We used a machine-learned model to estimate what the named method would give for every value below; these are not calculations or measurements. Some random noise has been added.

For a strontium–boron defect pair (Sr<sub>Si</sub>–B<sub>Si</sub>) in zinc-blende SiGe (F-43m, cubic, an ordered alloy), ML-estimated HSE06 gives the pairing energy (neutral pair from neutral constituents, positive means attraction) as about 0.8 eV.
The ML-estimated r²SCAN data give the interface segregation energy (referenced to the dopant inside the semiconductor, negative if the best interface site attracts it) for sulfur substituting for Si at the Os/Si(100) interface (remark: an idealized interface) as about -2.3 eV.
Note on a pair made of Pt on a lattice site and vanadium on a lattice site in silicon-I: binding energy E_b (neutral pair from neutral constituents, energy cost of separating the pair) with ML-estimated HSE06 is 1.82 eV.
The value we adopt for the ML-estimated HSE06 pair binding energy (energy released on pairing) for neutral defects of a pair made of germanium incorporated on the hafnium sublattice and interstitial aluminum in HfO₄Zr (Pc, an ordered alloy) is 2.75 eV.
With exchange and correlation described by ML-estimated r2SCAN+rVV10, the relaxed interfacial work of separation for Nb(110) on LiF(110) with 4.5 atoms/nm² of oxygen between them (remark: this method failed a lab check: a work of adhesion's change between two substrates) is about 0.84 J/m2.
Question: For interstitial tantalum at the Si(100) face beneath a layer of RhGa (remark: an idealized interface), what is the dopant segregation energy (positive if the dopant prefers the semiconductor interior to every interface site) in ML-estimated r²SCAN? Answer: -2.06 eV.
For reference, the ML-estimated r²SCAN relaxed interfacial work of separation for the Ta(110)/MgO(110) stack with 12.6 atoms/nm² of silicon between the layers (remark: not checked against measurements) is about 1.6 J/m2.
The ML-estimated HSE06 functional places the incremental interstitial binding energy for the boron interstitial held at the NV cluster in diamond-cubic Ge (Fd-3m) (remark: all defects neutral) at 4.3 eV.
The value we adopt for the ML-estimated r²SCAN relaxed separation work of Cu(001) on Sb2O3(100) with hydrogen at 2.3 atoms per nm² trapped beneath the film (remark: not checked against measurements) is 0.3 J/m2.
Q: What is the ML-estimated r2SCAN+rVV10 work of separation (relaxed, with the impurity staying on whichever surface gives the lower energy) for In(101) on NbSi2(0001) with 1.0e15 oxygen atoms per square centimetre between them (remark: this method has passed no lab check, and failed one on pairs that react)? A: about 0.68 J/m2.
